Ca3Pd4Sn4 (Pc) by ML-DFT (r2SCAN) => second-order elastic constant C12 55 GPa
K4YCu3O9 (Pm-3n) by ML-DFT (r2SCAN) => second-order elastic constant C12 52 GPa
Ba2InO3F (P4/nmm) by ML-DFT (r2SCAN) => second-order elastic constant C12 75 GPa
Tl2GeTi4O9 (P2_1) by ML-DFT (r2SCAN) => second-order elastic constant C12 27 GPa
YIr3Si7 (R-3c) by ML-DFT (r2SCAN) => second-order elastic constant C12 107 GPa
ordered Cs0.5Rb1.5AgCl3 (P2_1/c) by ML-r²SCAN+rVV10 => second-order elastic constant C12 15 GPa
Ca3ZnGa (Cmcm) by ML-DFT (r2SCAN) => second-order elastic constant C12 19 GPa
MgZnCP2O9 (P-1) by ML-DFT (r2SCAN) => second-order elastic constant C12 62 GPa
Ti3PdW2C (Fd-3m) by ML-DFT (r2SCAN) => second-order elastic constant C12 143 GPa
CaDyFe2Pb2 (C2/m) by ML-DFT (r2SCAN) => second-order elastic constant C12 42 GPa
BaYCo3 (I-4m2) by ML-DFT (r2SCAN) => second-order elastic constant C12 39 GPa
BaIr2Pd2B (P4/mmm) by ML-DFT (r2SCAN) => second-order elastic constant C12 106 GPa
ZnFe3Te4 (Cm) by ML-r²SCAN+U and HSE06 => second-order elastic constant C12 32 GPa
Sc6RhSb2 (P-62m) by ML-DFT (r2SCAN) => second-order elastic constant C12 59 GPa
VGeIrPt (I-4m2) by ML-DFT (r2SCAN) => second-order elastic constant C12 193 GPa
Mg5LaTe6 (C2/m) by ML-r²SCAN+rVV10 => second-order elastic constant C12 32 GPa
In7BP8 (F-43m) by ML-r²SCAN+rVV10 => second-order elastic constant C12 55 GPa
ordered LaMg0.75Zn0.25 (P4/mmm) by ML-DFT (r2SCAN) => second-order elastic constant C12 28 GPa
ScNiO3 (R-3) by ML-r²SCAN+U => second-order elastic constant C12 160 GPa
Ag2GeTe2Se (Cmc2_1) by ML-r²SCAN+rVV10 => second-order elastic constant C12 42 GPa
Li2TbYSe4 (C2) by ML-DFT (r2SCAN) => second-order elastic constant C12 26 GPa
MnAgIr2 (I4/mmm) by ML-DFT (r2SCAN) => second-order elastic constant C12 162 GPa
Rb2Ca3Bi2O9 (P63/m) by ML-DFT (r2SCAN) => second-order elastic constant C12 49 GPa
NiPdPt3Rh4Se6 (Pmm2) by ML-DFT (r2SCAN) => second-order elastic constant C12 114 GPa